Machine-learning estimates, not calculations

At the ML-predicted r²SCAN+rVV10 level, the tetragonal AlGaAs2(112) [zincblende (110)]/cubic AlP(100) interface shows a work of separation of 1.5 J/m².
At the ML-predicted r²SCAN+rVV10 level, the hexagonal Ta2AlC(0001)/orthorhombic CaH2(001) interface (remark: this method failed a lab check: work of separation) shows a work of separation of 1.8 J/m².
According to ML-predicted r²SCAN+rVV10, the hexagonal Sr(0001)/cubic TmTl(110) interface has a work of separation of 1.3 J/m².
At the ML-predicted r²SCAN+rVV10 level, P63/mmc Ho(0001) on I4/mcm CsN3(112) (remark: this method failed a lab check: work of separation) shows a work of separation of 1.6 J/m².